Surrogate-model predictions (not simulated directly)

## a-In14N15Ti71
ML-r2SCAN results
remark: a learned potential made the glass; the modulus is about 15% above a fully relaxed glass's
tensile modulus: 117 GPa

## a-Au5Se95
ML-r2SCAN+rVV10 results
remark: a learned potential made the glass
tensile modulus: 12.8 GPa

## a-Si0.43K0.32P0.25O1.645
ML-r2SCAN+rVV10 results
remark: a learned potential made the glass
tensile modulus: 33.4 GPa

## a-Co55Ga21N24
ML-r2SCAN results
remark: a learned potential made the glass; the modulus is about 15% above a fully relaxed glass's
tensile modulus: 134 GPa

## a-In0.72Ti0.13Sn0.08Ga0.07O1.605
ML-r2SCAN+rVV10 results
remark: a learned potential made the glass
tensile modulus: 111 GPa

## B18Fe35Zr47 metallic glass
ML-r2SCAN results
remark: a learned potential made the glass; the modulus is about 15% above a fully relaxed glass's
tensile modulus: 100 GPa

## a-Hf0.78Zr0.16Al0.06OxNy (N/(N+O) = 0.5)
ML-r2SCAN+rVV10 results
remark: a learned potential made the glass
tensile modulus: 164 GPa

## a-Y0.82Zr0.09Bi0.07Si0.02O1.555
ML-r2SCAN+rVV10 results
remark: a learned potential made the glass
tensile modulus: 109 GPa

## a-Ga25Nb11S5Te59
ML-r2SCAN+rVV10 results
remark: a learned potential made the glass
tensile modulus: 28.0 GPa

## a-Hf0.71Al0.15Ti0.14O1.925
ML-r2SCAN+rVV10 results
remark: a learned potential made the glass
tensile modulus: 148 GPa

## amorphous Si70Al30 oxynitride with 62% N
ML-r2SCAN+rVV10 results
remark: a learned potential made the glass
tensile modulus: 195 GPa

## a-Sn0.63Zn0.19Hf0.12Si0.06O1.81
ML-r2SCAN+rVV10 results
remark: a learned potential made the glass
tensile modulus: 122 GPa

## a-Hf0.48Sc0.25Al0.15Sn0.12O1.8
ML-r2SCAN+rVV10 results
remark: a learned potential made the glass
tensile modulus: 144 GPa

## Fe63P5Sr20Ta12 metallic glass
ML-r2SCAN results
remark: a learned potential made the glass; the modulus is about 15% above a fully relaxed glass's
tensile modulus: 61 GPa

## amorphous S52Ge26Y22 oxynitride with 55% N
ML-r2SCAN+rVV10 results
remark: a learned potential made the glass
tensile modulus: 89 GPa

## a-P0.8Zr0.12Hf0.08OxNy (N/(N+O) = 0.5)
ML-r2SCAN+rVV10 results
remark: a learned potential made the glass
tensile modulus: 127 GPa

## a-Ge19Hf47S28Te6
ML-r2SCAN+rVV10 results
remark: a learned potential made the glass
tensile modulus: 93 GPa

## amorphous Ga48Se27S25
ML-r2SCAN+rVV10 results
remark: a learned potential made the glass
tensile modulus: 51.1 GPa

## a-S15Sb16Te69
ML-r2SCAN+rVV10 results
remark: a learned potential made the glass
tensile modulus: 19.8 GPa

## amorphous Sb23W12Se65
ML-r2SCAN+rVV10 results
remark: a learned potential made the glass
tensile modulus: 21.5 GPa

## Fe36Ni48W16 metallic glass
ML-r2SCAN results
remark: a learned potential made the glass; the modulus is about 15% above a fully relaxed glass's
tensile modulus: 152 GPa

## a-Hf0.7Y0.21Si0.09O1.895
ML-r2SCAN+rVV10 results
remark: a learned potential made the glass
tensile modulus: 135 GPa

## a-La0.53Al0.47O1.5
ML-r2SCAN+rVV10 results
remark: a learned potential made the glass
tensile modulus: 91 GPa

## a-Si0.29C0.51N0.2 (mass density 2.835 g cm⁻³)
ML-r2SCAN+rVV10 results
remark: a learned potential made the glass
tensile modulus: 280 GPa